Source of all values: a machine-learned model estimating the named method's output, not calculations or measurements. Some random noise has been added.

At the surrogate r2SCAN+rVV10 level, the relaxed work of separation for the Sn(100)/TiSi(210) (FeB structure) junction incorporating O impurities at 1.2e15 cm⁻² (remark: this method has passed no lab check, and failed one on pairs that react) is 0.5 J/m2.
We report the surrogate r2SCAN bulk-to-interface transfer energy (dopant energy at the best interface site minus that in the semiconductor) for the Nb3Ge (A15)/Ge(110) interface with a single Bi atom replacing Ge (remark: an idealized interface) as -1.3 eV.
The value we adopt for the surrogate r2SCAN segregation energy of an interstitial H atom at an interface site in the Yb/Si(001) stack (remark: an idealized interface) is -1.2 eV.
In surrogate HSE06, the pairwise binding energy associated with a single C vacancy paired with Sn on the Si sublattice at nearest-neighbour distance in 4H-SiC (remark: all defects neutral) is about 1.65 eV.
The surrogate HSE06 result for the defect-pair binding energy of a defect pair in MgO with the Sb-on-O substitution next to an extra Sc atom between lattice sites (remark: all defects neutral) is 7.3 eV.
The surrogate r2SCAN+rVV10 result for the film-substrate work of separation (including relaxation, with the impurity remaining on the surface where it is more stable) of an overlayer of Ag(111) on rock salt-type VN(001) with O at 0.92 monolayer coverage at the buried interface (remark: this method has passed no lab check, and failed one on pairs that react) is 1.4 J/m².
With the surrogate r2SCAN+rVV10 functional, the relaxed separation work (lower of the values for leaving the impurity on the film or on the substrate) for Si3N4(0001) (β-silicon nitride structure) coated with Re(0001), with Si at a coverage of 0.71 ML at the boundary (remark: this method failed its lab check) works out to 3.2 J/m².
For the segregation energy (dopant energy at the best interface site minus that inside the semiconductor) for substitutional C at the plane of contact between YRh2 and Si(001) (remark: an idealized interface), the surrogate r2SCAN value is about -0.98 eV.
The table lists the surrogate HSE06 pair binding energy for a pair of adjacent defects in quartz-type GeO2 comprising a single Sr atom replacing Ge and substitutional Pt on the Ge site (remark: all defects neutral) as 2.3 eV.
Going by surrogate HSE06, the neutral complex binding energy for a pair of adjacent defects in bulk 2H-WSe2 comprising Ga substituting for W and an interstitial Ru atom should be 2.6 eV.
Evaluating the relaxed separation work (lower of the values for leaving the impurity on the film or on the substrate) for Sn(100)/Pd2Si(11-21) (Fe2P structure) with H at a coverage of 1.08 ML between film and substrate (remark: this method has passed no lab check, and failed one on pairs that react) with surrogate r2SCAN+rVV10 gives 1.1 J/m2.
The surrogate HSE06 functional places the pair binding energy (neutral charge states, negative if unbound) for Ge (Fd-3m) with an extra Nb atom between lattice sites sitting right next to a single Be atom replacing Ge at about 2.1 eV.
We consider monolayer WS2 with Sb occupying one S site sitting right next to the Te-on-S substitution (remark: all defects neutral), for which the surrogate HSE06 pair binding energy is -0.2 eV.
This section concerns interstitial S immediately neighbouring Zr at a site normally held by Si in SiO2 (P3221), whose pairing energy (isolated neutral defects minus neutral pair, positive if bound) in surrogate HSE06 is 1.1 eV.
Our surrogate HSE06 estimate of the neutral-pair binding energy (positive when the pair is more stable than its separate neutral parts) for a single Zr atom replacing Si as a nearest neighbour of W substituting for Si in Si (Fd-3m) is 2.4 eV.
Surrogate HSE06 defect binding energy (pair and separate parts all uncharged, positive means bound) for one Ta atom in an interstitial position paired with Te at a site normally held by Si at nearest-neighbour distance in Si: about 0.37 eV.
Going by surrogate r2SCAN, the relaxed interfacial work of separation for an overlayer of Ir(001) on IrO2(110) (rutile structure) with 13.8 atoms/nm² of B at the buried interface (remark: not checked against measurements) should be 2.96 J/m².
Within the surrogate r2SCAN+rVV10 approximation, the relaxed film-substrate work of separation for the Ir(001)/rock salt-type NaF(001) interface with Cr at 3.2 atoms per nm² (remark: this method failed a lab check: a work of adhesion's change between two substrates) takes the value about 1.0 J/m².
